Machine-learning estimates, not calculations

With ML-predicted r2SCAN, we obtain for the interstitial Pd atom, q = +1 in MgO (rock-salt) an energy barrier for diffusion (excluding formation) of 0.42 eV. Calculations on the As_Ga-Y_Ga complex in crystalline InGaZnO4, with Ga and Zn ordered in rows with ML-predicted HSE06 yield a binding energy for As_Ga(+2) + Y_Ga(0) → As_Ga–Y_Ga(+2) of 0.17 eV.